Estimates for ideal, clean interfaces

Fe(110)/MoB2(10−14) by ML-predicted r²SCAN+rVV10 (remark: this method has passed no lab check, and failed one on pairs that react) -> interface separation energy 4.49 J/m2